Machine-learning estimates, not calculations

Crystal  Functional  Work of separation W_sep [J/m^2]
rutile IrO₂(110) on a NaCl-type ThGe(100) substrate  ML-r²SCAN+rVV10  3.5